1. Be2Sb2O7 [Fd-3m]: ML-r²SCAN total infrared intensity 8806 km/mol